Estimates, from a fitted model

Table. ML-estimated Debye temperature [K].
SnBr₃.₇₆N₀.₂₄ 110
CeCu₂Bi₂Se₂O₄ 230
LuPd₂Sn₀.₉₄In₀.₀₆ 240
LaCo4Sb12 300
MgPd₁.₂₅Sb₀.₉Ga₀.₁ 260
Cd₁.₃₅Ga₀.₄₂₇₅Sb₀.₁₄₂₅Au 170
GdBiSSeO 210
NbCoSb 340
CdO₀.₄S₀.₆ 220
Co1.16Fe0.84CrGa 420
EuGa2Rh3 320
CaPtBi2 170
La₇Sc₃ 170
FeZn₃ 350
Ta₀.₉₆Zr₀.₀₄ 260
Mo₂.₄O₀.₆Re₂Si₃ 400